{"formula": "1L MoTe₂/Al(100) interface", "xc": "ML-r2SCAN+rVV10 with HSE06 band edges", "remark": "this method failed a lab check", "φBn [eV]": 0.6}